amorphous Ag24Si8Te68 by ML-r²SCAN+rVV10 (remark: a learned potential made the glass) => Young's modulus 30 GPa
K2Pt(111) on strontium telluride (100) by ML-r²SCAN+rVV10 (remark: this method failed a lab check) => work of separation (WoS) 0.3 J m-2
amorphous Hf62H31B7 (density 2.213 g/cm³) by ML-r2SCAN meta-GGA (remark: a learned potential made the glass) => static dielectric constant ε_0 16
monoclinic LaO6Sm3 in Cm by ML-r2SCAN meta-GGA (remark: 4f levels left out) => estimated E_gap 4.2 eV
amorphous 59.5Y2O3–27.6HfO2–12.9B2O3 (mol%) by ML-r²SCAN with HSE06's shift (remark: a learned potential made the glass; this method failed a lab check) => estimated E_g (Tauc) 5.6 eV
cubic Ba2MoO6Ta in Fm-3m by ML-r²SCAN+U => modulus of elasticity in shear 99 GPa
Cu2As on Ge(110) by ML-r²SCAN with HSE06 band edges (remark: this method failed a lab check) => Schottky barrier Φ_n 0.6 eV
LiAlGe(110)/hexagonal boron nitride (0001) stack by ML-r²SCAN+rVV10 with HSE06 band edges => valence band offset of the film with respect to the substrate 3.1 eV
monoclinic As2O7VZn in P21/c, calculated at 300 K by ML-r2SCAN meta-GGA => lattice thermal conductivity without isotope scattering 2.7 W/m·K
orthorhombic Ga2LaPd5 in Immm by ML-r2SCAN meta-GGA => incompressibility 127 GPa
Nb2NiSe6 in bilayer form by ML-r²SCAN+rVV10 (remark: this method failed a lab check) => reversible work of separation per unit interface area 0.35 J m-2
trigonal MoO8V2 in P-3m1 by ML-HSE06 hybrid DFT => estimated E_gap 2.4 eV